Crystal	Theory	Interfacial energy σ [J m-2]
AlGaN₂ (101̄0)/Ti₃Cu₄ interface	ML-r²SCAN	-0.36